{"formula": "V4Ag4PoC2S11", "sg": "P1", "xc": "ML-r²SCAN", "G-modulus [GPa]": 13}
{"formula": "AgAlSi3O8", "sg": "P-1", "xc": "ML-r²SCAN", "G-modulus [GPa]": 31}